# A fitted model's guesses (not simulated directly)

When monoclinic Ba₂ZnO₃(001) on an anosovite-type Ta₃N₅(001) substrate is calculated with ML-r2SCAN+rVV10 with HSE06 band edges, the VBM of the film relative to the substrate is -1.45 eV.
When cubic SiGe(110) on an orthorhombic GdAlO₃(001) substrate is calculated with ML-r2SCAN+rVV10 with HSE06 band edges (remark: 4f levels left out), the VBM of the film relative to the substrate is 4.64 eV.
When cubic RbF(100) on a tetragonal Sm₂O₂Te(103) substrate is calculated with ML-r2SCAN+rVV10 with HSE06 band edges (remark: 4f levels left out), the VBM of the film relative to the substrate is -5.55 eV.
When cubic CdTe(110) on a scheelite HfGeO₄(112) substrate, coincidence cell 4 is calculated with ML-r2SCAN+rVV10 with HSE06 band edges, the VBM of the film relative to the substrate is 2.77 eV.